Machine-learning estimates, not calculations

* monoclinic HfO2 [P21/c], interstitial F next to interstitial K: estimated DFT-HSE06 binding energy (positive = bound) for F(i)^0 + K(i)^+ ⇌ (F(i)-K(i))^+ 0.43 eV
* β-silicon nitride, complex of Mn substituting for Si and a H interstitial (Mn(Si)–H(i)): estimated DFT-HSE06 (remark: shallow levels aren't counted) (0/-) acceptor level above the valence band 2.4 eV